amorphous 88.3SnO2-10.1In2O3-1.7La2O3 (mol%); ML-r²SCAN+rVV10 (remark: a learned potential made the glass); Young's modulus of elasticity 124 GPa
a-Al0.53B0.4La0.07O0.673N0.551; ML-r²SCAN+rVV10 (remark: a learned potential made the glass); Young's modulus of elasticity 135 GPa